Surrogate-model predictions

Task: estimate the ML-predicted HSE06 result for P on O's site next to Sn on Hf's site in HfO2 (space group Pca21).
Answer: Eb (positive if bound) for P_O^3+ + Sn_Hf^0 -> (P_O-Sn_Hf)^3+ 0.95 eV